# Estimates from a network trained on simulations for known or invented materials

With ML-r2SCAN with HSE06 band edges, we obtain for the ZrW₂/gallium antimonide (100) metal-semiconductor junction (remark: this method failed a lab check) a Schottky barrier height for electrons of 0.35 eV.